SrMnF5 (space group P2/c) by ML-HSE06 → estimated energy band gap 4.0 eV
bilayer PdTeSe by ML-r2SCAN+rVV10 (remark: this method failed a lab check) → interlayer separation energy 0.60 J/m²